Machine-learning estimates for known or invented materials (not simulated directly)

When melt-quenched amorphous As48S37Sn15 is calculated with ML-r²SCAN with HSE06's shift (remark: a learned potential made the glass; this method failed a lab check), the estimated Tauc optical gap is 0.95 eV.
We ran ML-r²SCAN+rVV10 with HSE06 band edges on ZrCl2 (0001) (R3m) on top of Ba2ZnN2 (101) (I4/mmm) and found that its valence band offset of ZrCl2 with respect to Ba2ZnN2 is -0.45 eV.